Task: estimate the ML-HSE06 + spin-orbit coupling result for Al0.6875Ga0.3125As/GaAs on AlAs(001) (remark: this method failed a lab check).
Answer: valence band discontinuity ΔEv (positive if higher in Al0.6875Ga0.3125As) -0.41 eV

Q: What does an ML model of a dielectric-dependent hybrid + spin-orbit coupling give for the SrZr0.75Sn0.25O3/La0.5Bi0.5ScO3 heterojunction, (001) orientation, at the in-plane lattice constant of SrZr0.5Hf0.5O3 (remark: this method failed a lab check)?
A: The valence band discontinuity ΔEv (positive if higher in SrZr0.75Sn0.25O3) is -1.21 eV.

Task: estimate the ML-r2SCAN+rVV10 with HSE06 band edges result for a NbC(100) contact to 1L MoSe2 (remark: this method failed a lab check).
Answer: ΦBn 0.30 eV

Q: What does ML-r2SCAN meta-GGA give for the Ba impurity in Pt at T = 900 K?
A: The ΔG_seg (bulk → GB) is -1.90 eV.